Predictions of a model fitted to DFT for known or invented materials (not calculations).

ML-r2SCAN run on CoCu2Pd9 (space group P4/mmm, #123) finished: root-mean-square Fermi velocity = 3.97 ×10⁵ m/s